formula  functional  remark  result
In0.3125Al0.5Ga0.1875N/ZnO interface on ZnO(0001)  ML-HSE06 with spin–orbit coupling  this method failed a lab check  Ev(In0.3125Al0.5Ga0.1875N) - Ev(ZnO) -0.04 eV
AlSb/InAlAs (56.25% In) interface on GaAs(001)  ML-HSE06 with spin–orbit coupling  this method failed a lab check  Ev(AlSb) - Ev(In0.5625Al0.4375As) 0.78 eV
GaAs0.125Sb0.875/In0.5Al0.5As0.9375Sb0.0625 on InAs(001)  ML-HSE06 with spin–orbit coupling  this method failed a lab check  Ev(GaAs0.125Sb0.875) - Ev(In0.5Al0.5As0.9375Sb0.0625) 0.62 eV
In0.5625Ga0.4375As/AlAs0.3125Sb0.6875 on InP(001)  ML-HSE06 with spin–orbit coupling  this method failed a lab check  Ev(In0.5625Ga0.4375As) - Ev(AlAs0.3125Sb0.6875) -0.18 eV